Surrogate-model predictions

Crystal  Space group  Case  Theory  Remark  Result
MgO (magnesia)  -  As_O-F_O pair  estimated DFT-HSE06  shallow levels aren't counted  (+6/+4) level's depth below the conduction band minimum 6.46 eV
rutile (titania)  -  F_O-Hf_Ti pair  estimated DFT-HSE06  shallow levels aren't counted  donor ionization energy (+1/0) 0.27 eV
h-boron nitride  P6₃/mmc, #194  K_B-Nb_B pair  surrogate DFT-HSE06  shallow levels aren't counted  (+2/+1) level's depth below the conduction band minimum 4.64 eV
Si (silicon)  -  Cᵢ-Crᵢ pair  estimated DFT-HSE06  shallow levels aren't counted  donor ionization energy (+1/0) 0.89 eV
4H-silicon carbide  -  Cl_C-F_C pair  surrogate DFT-HSE06  shallow levels aren't counted  (+2/+1) level's depth below the conduction band minimum 0.94 eV
monoclinic hafnia  P2₁/c, #14  Si_Hf-Kᵢ pair  surrogate DFT-HSE06  shallow levels aren't counted  (0/-1) level's depth below the conduction band minimum 1 eV
cubic yttria  -  Ti_Y-V_O pair  estimated DFT-HSE06  shallow levels aren't counted  (-1/-2) level's depth below the conduction band minimum 0.16 eV
α-quartz SiO2  P3221  Ba on Si's site next to C on O's site  estimated DFT-HSE06  shallow levels aren't counted  (-1/-2) level's depth below the conduction band minimum 1.87 eV
A-type lanthana  -  Cl_O-Re_La pair  ML-DFT-HSE06  shallow levels aren't counted  donor ionization energy (+1/0) 1.13 eV
α-Al2O3  R-3c  S on O's site next to interstitial Cu  surrogate DFT-HSE06  shallow levels aren't counted  (+5/+4) level's depth below the conduction band minimum 7.81 eV
monoclinic HfZrO₄ (HZO)  Pc, #7  O_Zr-V_Zr pair, ordered alloy structure  estimated DFT-HSE06  shallow levels aren't counted  (-1/-2) level's depth below the conduction band minimum 3.97 eV
β-silicon nitride  P6₃/m, #176  V_N-Oᵢ pair  surrogate DFT-HSE06  shallow levels aren't counted  (-1/-3) level's depth below the conduction band minimum 0.97 eV
monoclinic gallium(III) oxide  -  Sr_Ga-V_Ga pair  estimated DFT-HSE06  shallow levels aren't counted  donor ionization energy (+1/0) 2.88 eV
wurtzite AlN  P63mc  Hf on Al's site next to La on Al's site  surrogate DFT-HSE06  shallow levels aren't counted  (+2/+1) level's depth below the conduction band minimum 5.46 eV
tungstenite (tungsten disulphide)  P6₃/mmc, #194  Ta_W-Mnᵢ pair  surrogate DFT-HSE06  shallow levels aren't counted  donor ionization energy (+1/0) 0.34 eV
alpha-SnO  P4/nmm  As on O's site next to Cd on Sn's site  ML-estimated DFT-HSE06  shallow levels aren't counted  donor ionization energy (+1/0) 0.46 eV
GaN (gallium(III) nitride)  -  Sb_Ga-V_Ga pair  ML-estimated DFT-HSE06  shallow levels aren't counted  (0/-1) level's depth below the conduction band minimum 1.58 eV